Estimated by a model fitted to DFT

| Formula | Method | Remark | W_sep [J m⁻²] |
|---|---|---|---|
| hexagonal Re(10-10) grown on tetragonal TiGa3(101) | ML-predicted r²SCAN+rVV10 | - | 4.19 |
| fcc Pt(100) grown on SnSe(111) (Cmcm) | ML-predicted r²SCAN+rVV10 | this method failed a lab check: work of separation | 2.29 |
| P63/mmc Zr2InN(0001) on Pm-3m MgAg(100) | ML-predicted r²SCAN+rVV10 | - | 2.66 |
| Fm-3m Pd(100) on Ccce AuSn4(001) | ML-predicted r²SCAN+rVV10 | - | 3.32 |
| I-4 ZnAl2Se4(100) on I-42d CaGeN2(001) | ML-predicted r²SCAN+rVV10 | - | 1.48 |
| Li(110) on KMgF3(110) (cubic perovskite structure) | ML-predicted r²SCAN+rVV10 | this method failed a lab check: a work of adhesion's change between two substrates | 0.73 |
| cubic LaPd3(100) grown on monoclinic Ba2ZnO3(001) | ML-predicted r²SCAN+rVV10 | this method failed a lab check: work of separation | 1.14 |
| rutile IrO2(101) grown on tetragonal V5Si3(101) | ML-predicted r²SCAN+rVV10 | - | 5.05 |
| orthorhombic BaI2(101) grown on TiO2(101) (P4_2/mnm) | ML-predicted r²SCAN+rVV10 | - | 0.45 |
| orthorhombic BaZnOS(010) grown on cubic BaZrO3(100) | ML-predicted r²SCAN+rVV10 | - | 0.63 |
| P4/mmm Ba2Nb5O9(001) on Ccce AuSn4(010) | ML-predicted r²SCAN+rVV10 | - | 0.99 |
| rock-salt LaBi(100) grown on C15 LuIr2(100) | ML-predicted r²SCAN+rVV10 | - | 2.1 |
| rhombohedral LaAlO3(0001) grown on orthorhombic BaI2(001) | ML-predicted r²SCAN+rVV10 | - | 0.86 |
| fcc Co(110) grown on tetragonal TeO2(101) | ML-predicted r²SCAN+rVV10 | this method failed a lab check: work of separation | 1.51 |
| F-43m ZnSe(100) on P-43m Cu3NbSe4(100) | ML-predicted r²SCAN+rVV10 | - | 0.9 |
| CuZn(110)/B-ended CuAl2-structured W2B(001) | ML-predicted r²SCAN+rVV10 | this method has passed no lab check, and failed one on pairs that react | 2.99 |
| hexagonal La(0001) grown on cubic Co2MnSi(110) | ML-predicted r²SCAN+rVV10 | - | 3.06 |
| cubic DyH2(111) grown on fcc Pb(100) | ML-predicted r²SCAN+rVV10 | - | 0.95 |
| monoclinic TaSe3(10-1) grown on cubic TiRu(100) | ML-predicted r²SCAN+rVV10 | - | 2.85 |
| cubic ScPd3(111) grown on aragonite-type NdBO3(011) | ML-predicted r²SCAN+rVV10 | this method failed a lab check: work of separation | 1.55 |
| scheelite CaWO4(001) grown on orthorhombic Gd3NbO7(010) | ML-predicted r²SCAN+rVV10 | - | 1.43 |
| hexagonal WC(10-10) grown on monoclinic TaS3(10-2) | ML-predicted r²SCAN+rVV10 | - | 0.73 |
| hexagonal WS2(0001) grown on cubic GaAs(111)B | ML-predicted r²SCAN+rVV10 | - | 0.33 |
| orthorhombic Cu2GeTe3(010) grown on cubic LaPd3(100) | ML-predicted r²SCAN+rVV10 | - | 1.93 |